Estimated by a model fitted to DFT

Formula & Method & Remark & Work of separation [J/m²] \\
\hline
tetragonal NbIr(110)/cubic ZnAl2O4(100) interface & estimated r2SCAN+rVV10 & this method failed a lab check: work of separation & 3.46 \\
hexagonal Ho(10-11)/hexagonal Be(0001) interface & estimated r2SCAN+rVV10 & - & 2.88 \\
Fm-3m CoSi2(110) on P6/mmm LaZn5(0001) & estimated r2SCAN+rVV10 & - & 2.69 \\
orthorhombic BiTi8O7(010)/hexagonal NbN(10-11) interface & estimated r2SCAN+rVV10 & - & 2.96 \\
Pmmn Cu3Al(001) on P-6m2 TaN(10-10) & estimated r2SCAN+rVV10 & - & 1.64 \\
cubic Li2O(111)/rhombohedral AgScO2(0001) interface & estimated r2SCAN+rVV10 & - & 1.16 \\
P21/c MoO2(100) on P63mc BeO(0001)B & estimated r2SCAN+rVV10 & this method failed a lab check: work of separation & 1.31 \\
Zr(0001) on CoSi(001) (FeSi structure) & estimated r2SCAN+rVV10 & this method has passed no lab check, and failed one on pairs that react & 4.27 \\
cubic ScNi2(100)/cubic NbC(100) interface & estimated r2SCAN+rVV10 & - & 3.04 \\
cubic Ag(110)/orthorhombic ScGe2(021) interface & estimated r2SCAN+rVV10 & - & 1.95 \\
cubic LaS(100)/trigonal Ti2O(0001) interface & estimated r2SCAN+rVV10 & - & 2.02 \\
rhombohedral Ni3C(01-12)/orthorhombic Nb2C(100) interface & estimated r2SCAN+rVV10 & - & 4.67 \\